Machine-learning estimates, not calculations

- P-3m1 Sc2C(10-10) on Im-3m Li(110): surrogate r²SCAN+rVV10 work of separation per unit area 1.45 J/m²
- C2/m CuAl(001) on P212121 As2O5(100): surrogate r²SCAN+rVV10 (remark: this method failed a lab check: work of separation) work of separation per unit area 3.07 J/m²
- RuAl(110)/N-terminated Ta2N(0001) interface: surrogate r²SCAN+rVV10 (remark: this method has passed no lab check, and failed one on pairs that react) interface separation energy 2.86 J/m²
- cubic SmRh(111)/cubic CsAu(110) interface: surrogate r²SCAN+rVV10 (remark: this method failed a lab check: work of separation) work of separation per unit area 1.23 J/m²
- cubic Ta(100)/trigonal Ge3N4(10-10) interface: surrogate r²SCAN+rVV10 (remark: this method failed a lab check: work of separation) work of separation per unit area 4.38 J/m²
- rhombohedral Ni3S2(01-12)/orthorhombic GdScO3(001) interface: surrogate r²SCAN+rVV10 (remark: this method failed a lab check: work of separation) work of separation per unit area 1.64 J/m²
- cubic NdPdBi(110)/cubic CdF2(110) interface: surrogate r²SCAN+rVV10 work of separation per unit area 1.8 J/m²
- cubic CaSe(100)/hexagonal CdSe(10-10) interface: surrogate r²SCAN+rVV10 work of separation per unit area 0.44 J/m²
- P21/c HfO2(11-1) on R-3m CuGaO2(01-12): surrogate r²SCAN+rVV10 work of separation per unit area 1.55 J/m²
- Fm-3m TiN(100) on P-62m CaAgP(10-10): surrogate r²SCAN+rVV10 (remark: this method failed a lab check: work of separation) work of separation per unit area 1.14 J/m²
- cubic Sr3SnO(110)/orthorhombic NaAlF4(010) interface: surrogate r²SCAN+rVV10 (remark: this method failed a lab check: work of separation) work of separation per unit area 0.58 J/m²
- orthorhombic Zr2Se(010)/rhombohedral RbSmS2(0001) interface: surrogate r²SCAN+rVV10 (remark: this method failed a lab check: work of separation) work of separation per unit area 0.3 J/m²
- orthorhombic SrRuO3(100)/hexagonal Nd(0001) interface: surrogate r²SCAN+rVV10 work of separation per unit area 3.68 J/m²
- cubic Nb3Pt(110)/monoclinic Cu6Sn5(100) interface: surrogate r²SCAN+rVV10 work of separation per unit area 3.53 J/m²
- RuAl(110)/Mo-terminated Mo3Si(110) interface: surrogate r²SCAN+rVV10 (remark: this method has passed no lab check, and failed one on pairs that react) interface separation energy 4.39 J/m²
- cubic PtSn2(111)/trigonal Mg3Sb2(0001) interface: surrogate r²SCAN+rVV10 (remark: this method failed a lab check: work of separation) work of separation per unit area 1.39 J/m²